Output of a DFT surrogate (not first-principles results).

Calculations on Cd3BeTe4 (102) [No. 121] with ML-r2SCAN yield a surface formation energy of 0.28 J/m^2.
With ML-r2SCAN+rVV10 with HSE06 band edges, we obtain for Cu2WS4(001)/SrNb2O6(010), fit 2 a valence-band offset (Cu2WS4 minus SrNb2O6) of 1.11 eV.
Calculations on LaZr8Sc23O43 [No. 11] with ML-r2SCAN yield a formation energy of -3.56 eV per atom.
With ML-HSE06, we obtain for CsNa2SeCl [No. 63] a predicted band gap Eg of 3.32 eV.